Keep in mind that the ML-estimated band gap of RbH₄IO₂ is 5.0 eV.
Here, Cu₀.₃Li₀.₇GaO₂ has an ML-estimated bandgap of 1.21 eV.
It is known that Hf₀.₁₅Ge₂.₈₅Bi₃O₁₀.₅ has an ML-estimated band gap of 3.58 eV.
Importantly, the ML-estimated band-gap energy of Pr₃AgGeO₇ is 4.24 electron volts.
Product: IrCl₀.₃Br₂.₇
ML-estimated band gap energy: 2.15 eV
The ML-estimated energy gap of Sr3ScO5 equals 2.19 eV.
In addition, the ML-estimated band gap energy of KSb₃P₂S₈ is 2.61 electron volts.
Using Nb₃Gd₀.₀₆Bi₆.₉₄O₁₈? Its ML-estimated band gap is 2.8 electron volts.
Under ambient conditions, Ge₁.₉₈Si₀.₀₂Sb₂Te₂Se₃ has an ML-estimated E_g of 0.83 eV.
The room-temperature ML-estimated bandgap of MgSiAs₁.₉₆Rh₀.₀₄ (space group I4̄2d, #122) is 2.19 eV.
Ca₃Al₂WS₉ -> ML-estimated band gap: 1.98 electron volts